Estimated by a model fitted to DFT

o-hafnia (Pca21, no. 29), Lu_Hf–F_i pair by ML-predicted hybrid DFT (HSE06) => binding energy (positive if they attract) (Lu_Hf(0) + F_i(+1) → Lu_Hf–F_i(+1)) 0.87 eV